Machine-learning estimates, not calculations

Q: What does estimated r2SCAN+rVV10 give for MnAl(001) (P4/mmm) deposited on TbMg(111) (Pm-3m)?
A: The work of separation (WoS) is 2.64 J/m^2.

Q: What does estimated r2SCAN+rVV10 give for Pm-3m NdCd(110) on Fm-3m Au(100)?
A: The work of separation (WoS) is 2.87 J/m^2.

Task: estimate the estimated r2SCAN+rVV10 result for TaN(10-10) (P-6m2) deposited on NiSb(10-10) (P6_3/mmc).
Answer: work of separation (WoS) 0.71 J/m^2

Q: What does estimated r2SCAN+rVV10 give for Ti3InN(111) (Pm-3m) deposited on TaO2(100) (P4_2/mnm)?
A: The work of separation (WoS) is 3.32 J/m^2.

Task: estimate the estimated r2SCAN+rVV10 result for NbIr(101) (P4/mmm) deposited on Sb(0001) (R-3m).
Answer: work of separation (WoS) 1.78 J/m^2

Q: What does estimated r2SCAN+rVV10 give for Cu(110) (Fm-3m) deposited on LaSeF(0001) (P6_3/mmc) (remark: this method failed a lab check: work of separation)?
A: The work of separation (WoS) is 1.02 J/m^2.

Task: estimate the estimated r2SCAN+rVV10 result for Hf3Al3C5(0001) (P6_3/mmc) deposited on MgV2O6(001) (C2/m) (remark: this method failed a lab check: work of separation).
Answer: work of separation (WoS) 2.79 J/m^2

Task: estimate the estimated r2SCAN+rVV10 result for ScAs(100) (Fm-3m) deposited on Ag3PO4(100) (P-43n) (remark: this method failed a lab check: work of separation).
Answer: work of separation (WoS) 1.61 J/m^2

Q: What does estimated r2SCAN+rVV10 give for Nb(110) on MoSi2(110) (remark: this method has passed no lab check, and failed one on pairs that react)?
A: The interfacial cleavage energy is 4.43 J/m^2.

Q: What does estimated r2SCAN+rVV10 give for SrSe(100) (Fm-3m) deposited on RuIn3(001) (P4_2/mnm)?
A: The work of separation (WoS) is 0.57 J/m^2.

Task: estimate the estimated r2SCAN+rVV10 result for Y4C5(010) (Pbam) deposited on CaCrO4(100) (I4_1/amd) (remark: this method failed a lab check: work of separation).
Answer: work of separation (WoS) 2.92 J/m^2

Q: What does estimated r2SCAN+rVV10 give for MgAg(110) (Pm-3m) deposited on SrMg2Sb2(0001) (P-3m1) (remark: this method failed a lab check: work of separation)?
A: The work of separation (WoS) is 0.95 J/m^2.

Q: What does estimated r2SCAN+rVV10 give for Fd-3m LiGa(100) on Fd-3m LaMg2(110)?
A: The work of separation (WoS) is 1.69 J/m^2.

Task: estimate the estimated r2SCAN+rVV10 result for Pm-3n Nb3Sn(100) on P6/mmm HfB2(0001).
Answer: work of separation (WoS) 4.52 J/m^2

Q: What does estimated r2SCAN+rVV10 give for Hf3Si2(100) (P4/mbm) deposited on V2AlC(0001) (P6_3/mmc)?
A: The work of separation (WoS) is 4.09 J/m^2.

Q: What does estimated r2SCAN+rVV10 give for P6/mmm LaZn5(10-10) on P-6m2 ZrTe(10-10)?
A: The work of separation (WoS) is 1.35 J/m^2.

Q: What does estimated r2SCAN+rVV10 give for Pm-3m TiRu(110) on Pm-3m TmAu(100)?
A: The work of separation (WoS) is 3.4 J/m^2.

Q: What does estimated r2SCAN+rVV10 give for Mn2Au(110) (I4/mmm) deposited on V(111) (Im-3m)?
A: The work of separation (WoS) is 3.65 J/m^2.

Task: estimate the estimated r2SCAN+rVV10 result for Ti2GaC(0001) (P6_3/mmc) deposited on LaMg(110) (Pm-3m).
Answer: work of separation (WoS) 2.66 J/m^2

Task: estimate the estimated r2SCAN+rVV10 result for In(101) (I4/mmm) deposited on NbRu(101) (P4/mmm).
Answer: work of separation (WoS) 2.82 J/m^2

Task: estimate the estimated r2SCAN+rVV10 result for Ba3SnO(111) (Pm-3m) deposited on Be(0001) (P6_3/mmc).
Answer: work of separation (WoS) 1.78 J/m^2

Q: What does estimated r2SCAN+rVV10 give for Pa-3 CuS2(100) on R-3m CuInO2(11-20) (remark: this method failed a lab check: work of separation)?
A: The work of separation (WoS) is 0.73 J/m^2.

Q: What does estimated r2SCAN+rVV10 give for R-3m As(0001) on F-43m CdTe(100) (remark: this method failed a lab check: work of separation)?
A: The work of separation (WoS) is 0.31 J/m^2.

Q: What does estimated r2SCAN+rVV10 give for ZrSi2(001) (Cmcm) deposited on TaB2(10-11) (P6/mmm)?
A: The work of separation (WoS) is 2.57 J/m^2.